Surrogate-model predictions

Sr(001) on Sr2TiO4(001) (K2NiF4 structure) / surrogate r2SCAN+rVV10 (remark: this method failed a lab check: a work of adhesion's change between two substrates) / work of separation W_sep: 0.6 J/m²
Fd-3m MgCu2 (100) grown on Im-3m Ta (100) / surrogate r2SCAN+rVV10 / work of separation W_sep: 3.5 J/m²
Fm-3m SrCl2(111) on F-43m TmNiSb(110) / surrogate r2SCAN+rVV10 / work of separation W_sep: 0.7 J/m²
P4_2/mnm V8N (100) grown on P6_3/mmc SrCuAs (11-20) / surrogate r2SCAN+rVV10 (remark: this method failed a lab check: work of separation) / work of separation W_sep: 2.5 J/m²